Estimated by a model fitted to DFT

At the ML-r2SCAN+rVV10 level, YB2(10-11) deposited on YB4(001) shows an interface separation energy of 4.09 J m-2. According to ML-r2SCAN+rVV10, PbI2(0001) [4H polytype] deposited on Ba3Nb2O8(0001) has an interface separation energy of 0.22 J m-2. At the ML-r2SCAN+rVV10 level, Pd(110) deposited on Sb2S3(100) (remark: this method failed a lab check: work of separation) shows an interface separation energy of 2.16 J m-2. At the ML-r2SCAN+rVV10 level, Pt(110) deposited on V3Sb(110) shows an interface separation energy of 6.97 J m-2. At the ML-r2SCAN+rVV10 level, Fm-3m Au(100) on P42/m PdS(001) (remark: this method failed a lab check: work of separation) shows an interface separation energy of 1.6 J m-2. According to ML-r2SCAN+rVV10, TiSi2(001) (Fddd) deposited on BaMg2Sb2(0001) (remark: this method failed a lab check: work of separation) has an interface separation energy of 1.58 J m-2. According to ML-r2SCAN+rVV10, Na(110) deposited on YB4(001) has an interface separation energy of 2.26 J m-2. According to ML-r2SCAN+rVV10, I4/mmm TiH2(112) on Im-3m Nb(100) has an interface separation energy of 2.79 J m-2. At the ML-r2SCAN+rVV10 level, Pm-3m TlBr(110) on R-3m KErTe2(10-14) shows an interface separation energy of 0.41 J m-2. At the ML-r2SCAN+rVV10 level, Pm-3m LuPd(100) on Fddd RuGa2(111) (remark: this method failed a lab check: work of separation) shows an interface separation energy of 3.21 J m-2. At the ML-r2SCAN+rVV10 level, CoGa(110) deposited on Ta2N(10-10) shows an interface separation energy of 3.42 J m-2. At the ML-r2SCAN+rVV10 level, TiRu(100) deposited on Ni3Sn4(001) shows an interface separation energy of 3.34 J m-2. According to ML-r2SCAN+rVV10, the LaScO3(100) (orthorhombic perovskite structure)–CuZn(110) interface (remark: this method failed a lab check: a work of adhesion's change between two substrates) has a work of interfacial separation per unit area of 1.06 J m-2. According to ML-r2SCAN+rVV10, La2Sn2O7(100) deposited on KBr(100) has an interface separation energy of 0.34 J m-2. According to ML-r2SCAN+rVV10, Ga(010) on NbSi2(0001) (C40 structure) (remark: this method has passed no lab check, and failed one on pairs that react) has a work of interfacial separation per unit area of 2.4 J m-2. At the ML-r2SCAN+rVV10 level, Ti3AlC2(0001) deposited on Cu3PSe4(110) (remark: this method failed a lab check: work of separation) shows an interface separation energy of 3.36 J m-2. At the ML-r2SCAN+rVV10 level, Pd(110) deposited on Na3AgO2(011) (remark: this method failed a lab check: work of separation) shows an interface separation energy of 1.27 J m-2. At the ML-r2SCAN+rVV10 level, C2/m CoGe(001) on P-3m1 Zr5Te6(10-10) shows an interface separation energy of 2.36 J m-2. At the ML-r2SCAN+rVV10 level, PdCoO2(01-15) deposited on Cu2GeTe3(010) shows an interface separation energy of 1.53 J m-2. At the ML-r2SCAN+rVV10 level, YB2(10-11) deposited on β-W(110) shows an interface separation energy of 3.53 J m-2. According to ML-r2SCAN+rVV10, AuSn4(001) deposited on V2C(010) has an interface separation energy of 2.71 J m-2. At the ML-r2SCAN+rVV10 level, V3B2(100) deposited on KAuO2(010) (remark: this method failed a lab check: work of separation) shows an interface separation energy of 2.35 J m-2. At the ML-r2SCAN+rVV10 level, B6As(10-11) deposited on Rb3AuO(110) shows an interface separation energy of 0.53 J m-2. According to ML-r2SCAN+rVV10, V3Ge(110) deposited on PtAl(100) has an interface separation energy of 3.97 J m-2.